Learned estimates of DFT results (not first-principles results).

| crystal | space group | method | remark | result |
|---|---|---|---|---|
| Ho2PdGa7 | P4mm | ML-r2SCAN | - | formation energy -0.58 eV/atom |
| crystalline Hf$_{3}$TiC$_{4}$/a-ZrO$_{2}$, with 2 interfacial O atoms per nm² | - | ML-r2SCAN | a learned potential made the glass; this method failed a lab check | effective work function 3.49 eV |
| P63/mmc C(0001) on P63/mmc YSF(0001) | - | ML-r²SCAN+rVV10 with HSE06 band edges | this method failed a lab check | electron barrier 1.04 eV |
| trigonal Cu$_{3}$Tb$_{7}$Te$_{12}$ (0001) | P31m | ML-r2SCAN | - | surface energy 0.24 J/m2 |